Machine-learning estimates, not calculations

According to ML-estimated HSE06, a single Nb atom replacing Hf as a nearest neighbour of a single W atom replacing Hf in monoclinic HfO2 (space group P21/c) has a neutral binding energy of 0.05 eV.
According to ML-HSE06, the nearest-neighbour pair of a single Cl interstitial and Zn on the Si sublattice in HfSiO4 (space group I41/amd) (remark: shallow levels aren't counted) has a charge transition level (+2/+1) below the conduction band minimum of 6.99 eV.
At the ML-estimated HSE06 level, the first-neighbour pair formed by one Be atom in an interstitial position and Ge substituting for Al in sapphire (Al2O3) (remark: shallow levels aren't counted) shows a -1/-3 ionization level above the VBM of 7.65 eV.
According to surrogate HSE06, a Re_Ga substitution paired with S on the O site in β-Ga2O3 has a fixed-charge binding energy for Re_Ga(+2) + S_O(0) → Re_Ga–S_O(+2) of -0.17 eV.
At the estimated HSE06 level, a vacancy of Zn next to interstitial Cu in zincite (ZnO) shows a binding energy evaluated at mid-gap of 3.29 eV.
At the surrogate HSE06 level, the +1 state of interstitial Ni in SrTiO3 (space group I4/mcm) (tetragonal) shows a migration enthalpy of 1.67 eV.
At the ML-estimated r2SCAN level, Sr_Si bound to a nearest-neighbour Si vacancy with charge +2 in Si (space group Fd-3m) (diamond-cubic) shows a migration enthalpy of 2.33 eV.
At the estimated HSE06 level, Y occupying one Ga site as a nearest neighbour of substitutional Zr on the Ga site in crystalline InGaZnO4, with Ga and Zn ordered in rows shows a pair binding energy for a Fermi level at the valence band's top of 0.07 eV.
At the surrogate HSE06 level, a nearest-neighbor pair of O on the P site and Al replacing an In atom in zinc-blende InP (remark: shallow levels aren't counted) shows a transition level above valence band (0/-1) of 1.3 eV.
According to surrogate HSE06, Ge on the Ga sublattice adjacent to substitutional Mn on the Ga site in hexagonal GaN has a binding energy with pair and constituents neutral of 2.12 eV.
At the ML-HSE06 level, a nearest-neighbor pair of a N_O substitution and substitutional aluminum on the silicon sublattice in α-quartz SiO2 shows a binding energy (positive if they attract) (between neutral defects) of 1.55 eV.
At the ML-HSE06 level, mobile interstitial Co in the 0 charge state in BN (zinc-blende) shows a hopping barrier for long-range diffusion of 0.85 eV.
At the ML-r2SCAN level, vacancy-mediated Zn_Si (V_Si partner) in TiSi2 (space group Fddd) (C54) shows a migration barrier of 1.01 eV.
At the estimated HSE06 level, the Fe_i-K_i complex in germanium shows a binding energy (positive if they attract) (between neutral defects) of 0.19 eV.
At the ML-predicted HSE06 level, the Y_Ge substitutional defect directly beside interstitial Cu in alpha-quartz GeO2 (space group P3121) shows a binding energy associated with Y_Ge(0) + Cu_i(+1) → Y_Ge–Cu_i(+1) of 1.64 eV.
According to surrogate r2SCAN, the +2 state of Co on interstitial sites in ZrO2 (monoclinic) has a migration energy of 3.14 eV.